# Properties predicted by machine learning for possibly hypothetical materials (not first-principles results)

We ran ML-DFT (r2SCAN) on YLa2Pd4In [R-3m, No. 166] and found that its interband ε2 (3 eV) is 10.

When SrMgGa [P-62m, No. 189] is calculated with ML-DFT (r2SCAN), the interband ε2 (3 eV) is 9.

When TiPd5C4 [P4/mmm, No. 123] is calculated with ML-DFT (r2SCAN), the interband ε2 (3 eV) is 11.

We ran ML-DFT (r2SCAN) on Na8In3GePPd4O3 [I4/mmm, No. 139] and found that its interband ε2 (3 eV) is 6.5.

When Sr2IrAg3 [Fmmm, No. 69] is calculated with ML-DFT (r2SCAN), the interband ε2 (3 eV) is 9.

We ran ML-DFT (r2SCAN) on Nb10Ge6H [P2/m, No. 10] and found that its interband ε2 (3 eV) is 16.

When Sc2In5Rh [Pbam, No. 55] is calculated with ML-DFT (r2SCAN), the interband ε2 (3 eV) is 14.

We ran ML-DFT (r2SCAN) on Sc4PtGa3 [P4/mmm, No. 123] and found that its interband ε2 (3 eV) is 13.

We ran ML-DFT (r2SCAN) on AuNb7 [I4/mmm] and found that its interband ε2 (3 eV) is 18.

We ran ML-DFT (r2SCAN) on CrCoRuAu [F-43m, No. 216] and found that its interband ε2 (3 eV) is 20.

When Y8SiSn2Ge3 [I-42d, No. 122] is calculated with ML-DFT (r2SCAN), the interband ε2 (3 eV) is 11.

When InNbTe2 [Immm, No. 71] is calculated with ML-r2SCAN+rVV10, the interband ε2 (3 eV) is 15.

We ran ML-DFT (r2SCAN) on LaYZr2Zn4 [R-3m, No. 166] and found that its interband ε2 (3 eV) is 14.

We ran ML-DFT (r2SCAN) on TiMn4Cr5 [P4/mmm, No. 123] and found that its interband ε2 (3 eV) is 19.

When Gd3NiPt2ZnIn2 [Amm2, No. 38] is calculated with ML-DFT (r2SCAN), the interband ε2 (3 eV) is 13.

When YPd2Au8 [C2/m, No. 12] is calculated with ML-DFT (r2SCAN), the interband ε2 (3 eV) is 11.